Task: estimate the ML-r2SCAN result for Ca₂IrPd₃Si₄ [No. 187].
Answer: R(650 nm) 65 %

Task: estimate the ML-r2SCAN result for TiCo₂Al₅ [No. 139].
Answer: R(650 nm) 52 %

Q: What does ML-r2SCAN give for NbVMoRu [F-43m]?
A: The R(650 nm) is 65 %.

Q: What does ML-r2SCAN give for NbRhRuIr [No. 107]?
A: The R(650 nm) is 61 %.